Estimated by a model fitted to DFT

{"compound": "silicon", "system": "Ge on Si's site next to a vacancy of Si", "method": "ML-HSE06", "remark": "shallow levels aren't counted", "transition level above valence band (+1/0) [eV]": 0.21}
{"compound": "HfO2", "space_group": "P21/c", "system": "vacancy-mediated P diffusion, monoclinic, on O's site, paired with a vacancy of O, charge -1", "method": "ML-estimated r2SCAN", "migration enthalpy [eV]": 3.1}